Within ML-r2SCAN, orthorhombic intermetallic Zn10CuAg5Pd2 (Cmmm, No. 65) is found to have a reflectance (550 nm) of 70.7 %.
Within ML-r²SCAN+U and HSE06, manganochromite (MnCr2O4) is found to have an ionic permittivity of 5.4.
Within ML-PBEsol, Gd3GaC (Pm-3m) is found to have a largest atomic moment of 6.7 μB.
Tl2Cr2O7 (P-1) was studied in ML-r²SCAN shifted to the HSE06 gap, where its direct absorption at 589 nm equals 0.0 per μm.
Within ML-r2SCAN, orthorhombic AlCuNi2PdPt (Pmmn, No. 59) is found to have a resistivity times mean free path of 12.4 ×10⁻¹⁶ Ω m².
Within ML-r2SCAN, hexagonal intermetallic Zr3Pd2In3 (P-62m, No. 189) is found to have an estimated band gap with spin-orbit coupling of 0.00 eV.
tetragonal intermetallic MgIr5Zn2 (I4/mmm, No. 139) was studied in ML-r2SCAN, where its density equals 16.5 g/cm³.
Within ML-r2SCAN, Be2Te3 (R-3) is found to have a hydrostatic bulk modulus of 30 GPa.
trigonal intermetallic Ca2La3Ga2Pt5 (P-3m1, No. 164) was studied in ML-r2SCAN, where its estimated band gap with spin-orbit coupling equals 0.00 eV.
rhombohedral intermetallic Sr2NiRuGa6 (R-3m, No. 166) was studied in ML-r2SCAN, where its cohesive energy equals 3.60 eV/atom.
hexagonal vanadium cobalt bismuth oxide (VCo3Bi2O12) (P63/mmc, No. 194) (300 K) was studied in ML-r2SCAN, where its median free path (heat carriers) equals 81 nm.
TaSi2(10−11) with a Ru(0001) overlayer was studied in ML-r²SCAN+rVV10, where its spacing equals 1.68 Å.